Crystal, Space group, Theory, Hole mass [m_e]
triclinic CuAg2CaF8, No. 2, ML-DFT-r2SCAN, 9.4
Mg6AlGaO8F2, P-1, ML-DFT-r2SCAN, 3.6
monoclinic LiFe3P2H2PbO12, No. 14, ML-r²SCAN+U, 5.6
monoclinic NaHClBr, No. 8, ML-r²SCAN+rVV10, 2.60
rhombohedral RhNaS2, No. 166, ML-DFT-r2SCAN, 1.78
monoclinic Co9Ga10Y9S42, No. 10, ML-DFT-r2SCAN, 3.3
tetragonal AlDyS2F2, No. 99, ML-DFT-r2SCAN, 0.76
monoclinic Zn2FeV2O8, No. 5, ML-r²SCAN+U, 16.2
triclinic C14H26LaO20S2, No. 2, ML-r²SCAN+rVV10, 14.1
triclinic Ba2Si7Sn8Se14, No. 2, ML-r²SCAN+rVV10, 0.77
cubic Li2CsAs, No. 225, ML-DFT-r2SCAN, 0.69
Ag3Ru2Sb(SO4)6, C2, ML-r²SCAN+U, 13.0
tetragonal BeBa2N2, No. 139, ML-DFT-r2SCAN, 0.96
hexagonal Tb9Sc3Ge4W5O37, No. 194, ML-DFT-r2SCAN, 7.5
triclinic C9H12O8Zn, No. 2, ML-r²SCAN+rVV10, 6.2
PrYMg2Co2O8, P21/c, ML-r²SCAN+U, 3.6
RbLiMn2O3, C2, ML-DFT-r2SCAN, 5.8
monoclinic Ba2K2O3, No. 12, ML-DFT-r2SCAN, 3.4
monoclinic La2NICl2, No. 12, ML-r²SCAN+rVV10, 2.76
monoclinic KCsCl6, No. 10, ML-r²SCAN+rVV10, 4.1
triclinic Cs2H7P3O9, No. 2, ML-DFT-r2SCAN, 16.2
Ba4La2Ti3V5P3O33, C2, ML-DFT-r2SCAN, 11.1
trigonal Fe4Tl2NaBr8Cl7, No. 164, ML-r²SCAN+U+rVV10, 3.8
triclinic Sr2Ba4Te3Se3, No. 2, ML-DFT-r2SCAN, 0.79